Machine-learning estimates, not calculations

{"formula": "c-In2O3", "case": "Ge on In's site next to interstitial Cr", "xc": "ML-estimated HSE06", "binding energy (positive if they attract) (Ge_In(+1) + Cr_i(+1) → Ge_In–Cr_i(+2)) [eV]": -0.02}
{"formula": "bixbyite Y2O3", "case": "silicon on the yttrium site paired with an extra, interstitial cobalt atom", "xc": "ML-predicted HSE06", "binding energy (attraction positive) for Si_Y(+1) + Co_i(+2) → Si_Y–Co_i(+3) [eV]": 0.41}
{"formula": "beta-Si3N4", "case": "Na_i interstitial beside Sn at a Si site", "xc": "ML-HSE06", "binding energy associated with Sn_Si(-2) + Na_i(-1) → Sn_Si–Na_i(-3) [eV]": 0.3}
{"formula": "A-La2O3", "case": "nearest-neighbor pair of substitutional Se on the O sublattice and substitutional Mg on the La sublattice", "xc": "ML-predicted HSE06", "reaction energy gain for Mg_La(+1) + Se_O(+6) → Mg_La–Se_O(+7) [eV]": 2.18}
{"formula": "bulk 2H-MoS2", "case": "mobile interstitial Bi in charge state +1", "xc": "ML-estimated r2SCAN", "migration energy [eV]": 1.26}
{"formula": "C", "sg": "Fd-3m", "case": "Ge substituting for C beside Cd in place of one C atom", "xc": "ML-HSE06", "remark": "shallow levels aren't counted", "-1/-2 level, VBM-referenced [eV]": 4.37}
{"formula": "zinc-blende GaAs", "sg": "F-43m", "case": "I on As's site next to La on Ga's site", "xc": "ML-estimated HSE06", "neutral-state association energy [eV]": 0.29}
{"formula": "diamond cubic Si", "sg": "Fd-3m", "case": "interstitial Cu next to interstitial Fe", "xc": "ML-HSE06", "remark": "shallow levels aren't counted", "E(+2/+1) − E_VBM [eV]": 0.29}